Crystal & Symmetry & Method & Plasma frequency [eV] \\
\hline
Sc2MnNi3 & P63/mmc & ML-r2SCAN & 2.74 \\
Y$_{2}$Al$_{3}$Cu$_{21}$ & P4/mmm & ML-r2SCAN & 4.81 \\
SrMg$_{5}$ & Pmma & ML-r2SCAN & 4.41 \\
CoIr$_{2}$Pd & R$\bar{3}$m & ML-r2SCAN & 6.54 \\
Zr4MnIr3 & I4/mmm & ML-r2SCAN & 4.03 \\
Rh4Ir4Pt & I4/mmm & ML-r2SCAN & 7.41 \\
HfNb$_{3}$Cr$_{8}$ & P3m1 & ML-r2SCAN & 2.79 \\
Zr$_{2}$BPt & R$\bar{3}$m & ML-r2SCAN & 4.29 \\